Rough figures, taken from calculations and perturbed at random

Compound & Space group & System & Theory & Remark & Result \\
\hline
monoclinic HfO₂ & P2₁/c & nearest-neighbor S(O)–Y(Hf) pair & approximate DFT-HSE06 & a level of S_O–Y_Hf may be missing & binding energy of the complex (neutral pair from neutral constituents, energy released on pairing) 1.51 eV \\
4H-SiC & P63mc & As on Si's site next to interstitial C & approximate DFT-HSE06 & - & binding energy of the complex (Fermi energy at mid-gap, energy released on pairing) -0.04 eV \\